Estimated by a model fitted to DFT

Within ML-r2SCAN+rVV10, orthorhombic SrSn (010) on a chalcopyrite MgGeAs$_{2}$ (110) substrate (remark: this method failed a lab check: work of separation) is found to have a W$_{sep}$ of 0.84 J/m².
B2 TbZn (110) on a tetragonal Zr$_{2}$Ni (110) substrate was studied in ML-r2SCAN+rVV10, where its W$_{sep}$ equals 2.92 J/m².
cubic ZrC (100) on a rhombohedral KPrS$_{2}$ (10$\bar{1}$4) substrate was studied in ML-r2SCAN+rVV10 (remark: this method failed a lab check: work of separation), where its W$_{sep}$ equals 0.63 J/m².
orthorhombic Ir$_{2}$Si (001) on a C49 HfGe$_{2}$ (010) substrate was studied in ML-r2SCAN+rVV10, where its W$_{sep}$ equals 3.73 J/m².